## trigonal Ca₃Cu₂Ni₆Ge₄Te₁₇ (P3̄m1, No. 164)
ML-r2SCAN+rVV10 results
reflectance at 633 nm: 41.6 %

## cubic LuRh₂Tl (Fm3̄m, No. 225)
ML-DFT (r2SCAN) results
reflectance at 633 nm: 53.3 %

## cubic NiTiCuMg (F4̄3m, No. 216)
ML-DFT (r2SCAN) results
reflectance at 633 nm: 49.1 %

## rhombohedral Zr₂Cu₂In (R32, No. 155)
ML-DFT (r2SCAN) results
reflectance at 633 nm: 53.8 %

## tetragonal Ti₂Pd₉Ag (P4/mmm, No. 123)
ML-DFT (r2SCAN) results
reflectance at 633 nm: 67.4 %

## orthorhombic Ra₂Pd₂Ga (Immm, No. 71)
ML-DFT (r2SCAN) results
reflectance at 633 nm: 53.3 %

## tetragonal PtRuGa₂ (P4/mmm, No. 123)
ML-DFT (r2SCAN) results
reflectance at 633 nm: 49.5 %

## triclinic YAlCr₂IrPt (P1, No. 1)
ML-DFT (r2SCAN) results
reflectance at 633 nm: 54.0 %

## MnCo3Cr (Pm-3m)
ML-DFT (r2SCAN) results
reflectance at 633 nm: 53.8 %

## rhombohedral Sn₈As₃Se₅ (R3̄m, No. 166)
ML-r2SCAN+rVV10 results
reflectance at 633 nm: 65.3 %

## Zr2MgIn (I4/mmm)
ML-DFT (r2SCAN) results
reflectance at 633 nm: 48.3 %

## tetragonal Sc₂Ni₂Rh₄P (I4/mmm, No. 139)
ML-DFT (r2SCAN) results
reflectance at 633 nm: 57.9 %

## tetragonal Ta₂MnIr (I4̄2m, No. 121)
ML-DFT (r2SCAN) results
reflectance at 633 nm: 56.8 %

## monoclinic FrCuCrTe₃ (P2₁/m, No. 11)
ML-r2SCAN+rVV10 results
reflectance at 633 nm: 29.3 %

## rhombohedral Sc₃Cr₁₀GeRh₂₆ (R3m, No. 160)
ML-DFT (r2SCAN) results
reflectance at 633 nm: 66.9 %

## trigonal Sc₃CoIr₂ (P3̄m1, No. 164)
ML-DFT (r2SCAN) results
reflectance at 633 nm: 53.7 %